# ML estimates for materials that may not exist (not first-principles results)

## orthorhombic V3CrNi4B4 in Pmn2_1, no. 31
ML-DFT (r2SCAN) results
Young's modulus: 400 GPa

## hexagonal MgMn6Ge6 in P6/mmm, no. 191
ML-DFT (r2SCAN) results
Young's modulus: 206 GPa

## tetragonal YSc2InN in P4/mmm, no. 123
ML-DFT (r2SCAN) results
Young's modulus: 192 GPa

## triclinic Ca16Ni15O42(SeO6) in P-1, no. 2
ML-r2SCAN+U results
Young's modulus: 165 GPa